Estimates for ideal, clean interfaces

V3B2(100)/ZrN(100) junction / surrogate r2SCAN+rVV10 / work of separation per unit area: 3.29 J/m^2
Rh(111) on MoO2(−101) (tugarinovite structure) / surrogate r2SCAN+rVV10 (remark: this method has passed no lab check, and failed one on pairs that react) / interface separation energy: 1.87 J/m^2
Fe(110) bonded to HfO2(110) (polar orthorhombic hafnia structure) / surrogate r2SCAN+rVV10 (remark: this method failed a lab check: a work of adhesion's change between two substrates) / interface separation energy: 2.2 J/m^2
YCo5(0001)/AuSn(0001) junction / surrogate r2SCAN+rVV10 / work of separation per unit area: 3.12 J/m^2
Fe(100)/cubic CdSe(100) junction / surrogate r2SCAN+rVV10 (remark: this method failed a lab check: work of separation) / work of separation per unit area: 1.63 J/m^2
RuAl(110) on PbF2(110) (fluorite structure) / surrogate r2SCAN+rVV10 (remark: this method failed a lab check: a work of adhesion's change between two substrates) / interface separation energy: 0.84 J/m^2
P63/mmc Ru(10-11) on Pnma Pd3B(001) / surrogate r2SCAN+rVV10 / work of separation per unit area: 3.93 J/m^2
NbGa3(101)/Nb6C5(110) junction / surrogate r2SCAN+rVV10 / work of separation per unit area: 3.22 J/m^2
Ti5Si3(10-11)/Ni2Si(101) junction / surrogate r2SCAN+rVV10 / work of separation per unit area: 4.38 J/m^2
TaNi3(001)/PbClF(001) junction / surrogate r2SCAN+rVV10 (remark: this method failed a lab check: work of separation) / work of separation per unit area: 0.73 J/m^2
GaP(110)/Ba2ZrS4(001) junction / surrogate r2SCAN+rVV10 / work of separation per unit area: 0.48 J/m^2
SrTl(110)/Hf5Ge3(10-10) junction / surrogate r2SCAN+rVV10 / work of separation per unit area: 2.3 J/m^2